ML estimates for materials that may not exist (not simulated directly)

Na$_{4}$MnTeO$_{6}$ (C2) | ML-r²SCAN+U | bulk modulus B: 85 GPa
Er$_{2}$TiIr$_{3}$ (P6$_{3}$/mmc), (10-12) surface | ML-RPBE | RPBE-calculated hydrogen adsorption energy ΔE_H*: -0.71 eV
Hf3CuN (Cmcm) | ML-r²SCAN | plasma energy ħω_p: 3.42 eV
Dy2Se3 (C2/m) | ML-r²SCAN+rVV10 | G-modulus: 29.1 GPa
LaCo$_{4}$Si$_{2}$ (Cmmm) | ML-r²SCAN | G-modulus: 78 GPa
film of tetragonal AgIn$_{5}$Se$_{8}$(001) on cubic GaSb(110) | ML-r²SCAN+rVV10 (remark: this method failed a lab check) | ideal work of separation: 0.31 J/m²
amorphous Hf63Nb22La8Si7 oxide | ML-r²SCAN+rVV10 (remark: a learned potential made the glass) | Young's modulus E: 118 GPa
Rb2PtCl6(111)/Sr3GaN3(0001) | ML-r²SCAN+rVV10 with HSE06 band edges | valence-band offset (Rb$_{2}$PtCl$_{6}$ minus Sr$_{3}$GaN$_{3}$): -2.01 eV
AuZn/amorphous SiO$_{2}$ stack | ML-r²SCAN (remark: a learned potential made the glass; this method failed a lab check) | effective work function (EWF): 4.18 eV
film of orthorhombic CrB(010) on rhombohedral CaCN$_{2}$(01-12) | ML-r²SCAN+rVV10 (remark: this method failed a lab check) | ideal work of separation: 1.23 J/m²
LiMg$_{6}$BiO$_{8}$ (Fm-3m) | ML-r²SCAN | electronic dielectric permittivity ε$_{el}$ (r2SCAN meta-GGA): 3.79
TbZnB$_{5}$O$_{10}$ (P2$_{1}$/c) | ML-r²SCAN, quasi-harmonic to first order | average linear CTE at room temperature (r2SCAN): 5.0 ppm/K